Properties predicted by machine learning for possibly hypothetical materials (not simulated directly).

With ML-DFT (r2SCAN), we obtain for orthorhombic HoGeO3Cl (Pnma, orthorhombic) a static dielectric constant κ of 9.